amorphous Si0.88Ca0.12O0.66N0.81
functional: ML-r2SCAN with HSE06's shift
remark: a learned potential made the glass; this method failed a lab check
estimated band gap energy by the Tauc method: 5.04 eV

amorphous (SiO2)0.42(ZnO)0.346(Al2O3)0.136(P2O5)0.099
functional: ML-r2SCAN with HSE06's shift
remark: a learned potential made the glass; this method failed a lab check
estimated band gap energy by the Tauc method: 5.01 eV

amorphous Ta54Fe46 oxide
functional: ML-r2SCAN with HSE06's shift
remark: a learned potential made the glass; this method failed a lab check
estimated band gap energy by the Tauc method: 4.28 eV

amorphous Ge42Te52Se6
functional: ML-r2SCAN with HSE06's shift
remark: a learned potential made the glass; this method failed a lab check
estimated band gap energy by the Tauc method: 0.41 eV

amorphous Ge10Si77Se13 (at.%)
functional: ML-r2SCAN with HSE06's shift
remark: a learned potential made the glass; this method failed a lab check
estimated band gap energy by the Tauc method: 1.25 eV

amorphous Ge21Te33Se46
functional: ML-r2SCAN with HSE06's shift
remark: a learned potential made the glass; this method failed a lab check
estimated band gap energy by the Tauc method: 1.07 eV

amorphous (HfO2)0.663(SiO2)0.267(Ta2O5)0.07
functional: ML-r2SCAN with HSE06's shift
remark: a learned potential made the glass; this method failed a lab check
estimated band gap energy by the Tauc method: 5.22 eV

amorphous C49Au30Al21 oxynitride with 32% N
functional: ML-r2SCAN with HSE06's shift
remark: a learned potential made the glass; this method failed a lab check
estimated band gap energy by the Tauc method: 3.46 eV

amorphous Si32Ge9Te55Se4
functional: ML-r2SCAN with HSE06's shift
remark: a learned potential made the glass; this method failed a lab check
estimated band gap energy by the Tauc method: 1.10 eV

amorphous (SiO2)0.65(CaO)0.35
functional: ML-r2SCAN with HSE06's shift
remark: a learned potential made the glass; this method failed a lab check
estimated band gap energy by the Tauc method: 6.53 eV

amorphous (P2O5)0.61(Nb2O5)0.21(La2O3)0.18
functional: ML-r2SCAN with HSE06's shift
remark: a learned potential made the glass; this method failed a lab check
estimated band gap energy by the Tauc method: 4.58 eV

amorphous Sn35In22Ga15Se28 (at.%)
functional: ML-r2SCAN with HSE06's shift
remark: a learned potential made the glass; this method failed a lab check
estimated band gap energy by the Tauc method: 0.28 eV

amorphous (Y2O3)0.461(HfO2)0.438(Bi2O3)0.102
functional: ML-r2SCAN with HSE06's shift
remark: a learned potential made the glass; this method failed a lab check
estimated band gap energy by the Tauc method: 4.17 eV

amorphous Si66B26Al8 oxynitride with 90% N
functional: ML-r2SCAN with HSE06's shift
remark: a learned potential made the glass; this method failed a lab check
estimated band gap energy by the Tauc method: 4.45 eV

amorphous Ge9Sb57Te34 (at.%)
functional: ML-r2SCAN with HSE06's shift
remark: a learned potential made the glass; this method failed a lab check
estimated band gap energy by the Tauc method: 0.30 eV

amorphous In19Si22Te40Se19 (at.%)
functional: ML-r2SCAN with HSE06's shift
remark: a learned potential made the glass; this method failed a lab check
estimated band gap energy by the Tauc method: 1.15 eV

amorphous Si54B24Sr14Ti8 oxide
functional: ML-r2SCAN with HSE06's shift
remark: a learned potential made the glass; this method failed a lab check
estimated band gap energy by the Tauc method: 4.77 eV

amorphous Ge22P19Te24Se35 (at.%)
functional: ML-r2SCAN with HSE06's shift
remark: a learned potential made the glass; this method failed a lab check
estimated band gap energy by the Tauc method: 0.95 eV

amorphous (Al2O3)0.424(SiO2)0.4(P2O5)0.176
functional: ML-r2SCAN with HSE06's shift
remark: a learned potential made the glass; this method failed a lab check
estimated band gap energy by the Tauc method: 6.67 eV

amorphous Si51Ca22La19Al8 oxynitride with 22% N
functional: ML-r2SCAN with HSE06's shift
remark: a learned potential made the glass; this method failed a lab check
estimated band gap energy by the Tauc method: 4.98 eV

amorphous Cr21W10Te30Se39 (at.%)
functional: ML-r2SCAN with HSE06's shift
remark: a learned potential made the glass; this method failed a lab check
estimated band gap energy by the Tauc method: 1.23 eV

amorphous (Al2O3)0.387(ZrO2)0.423(P2O5)0.073(SrO)0.117
functional: ML-r2SCAN with HSE06's shift
remark: a learned potential made the glass; this method failed a lab check
estimated band gap energy by the Tauc method: 5.59 eV

amorphous (SiO2)0.773(P2O5)0.105(GeO2)0.122
functional: ML-r2SCAN with HSE06's shift
remark: a learned potential made the glass; this method failed a lab check
estimated band gap energy by the Tauc method: 6.30 eV

amorphous Nb2O5–La2O3 (76 mol% Nb2O5, 24 mol% La2O3)
functional: ML-r2SCAN with HSE06's shift
remark: a learned potential made the glass; this method failed a lab check
estimated band gap energy by the Tauc method: 4.34 eV